Machine-learning estimates for known or invented materials (not calculations)

As4CdMgSi2 [I-4, tetragonal] (evaluated at temperature T = 300 K) was studied in ML-r²SCAN, where its lattice thermal conductivity κl in the absence of isotopic disorder equals 10.2 W/(m K). Mg3Se2Te [Fdd2, orthorhombic] (evaluated at temperature T = 300 K) was studied in ML-r²SCAN+rVV10, where its lattice thermal conductivity κl in the absence of isotopic disorder equals 8.0 W/(m K). Within ML-r²SCAN+rVV10, AlAs2GaSi2 [Pmn21, orthorhombic] (evaluated at temperature T = 300 K) is found to have a lattice thermal conductivity κl in the absence of isotopic disorder of 44 W/(m K). AlGe2Se [R-3m, rhombohedral] (evaluated at temperature T = 300 K) was studied in ML-r²SCAN, where its lattice thermal conductivity κl in the absence of isotopic disorder equals 18.7 W/(m K). HfPdSn [Cm, monoclinic] (evaluated at temperature T = 300 K) was studied in ML-r²SCAN, where its lattice thermal conductivity κl in the absence of isotopic disorder equals 11.3 W/(m K). Within ML-r²SCAN, CaO6PdW [P-31c, trigonal] (evaluated at temperature T = 300 K) is found to have a lattice thermal conductivity κl in the absence of isotopic disorder of 6.6 W/(m K). CoRh2Se4 [Fd-3m, cubic] (evaluated at temperature T = 300 K) was studied in ML-r²SCAN+rVV10, where its lattice thermal conductivity κl in the absence of isotopic disorder equals 18.5 W/(m K). CaF6NaY [P3, trigonal] (evaluated at temperature T = 300 K) was studied in ML-r²SCAN, where its lattice thermal conductivity κl in the absence of isotopic disorder equals 2.61 W/(m K).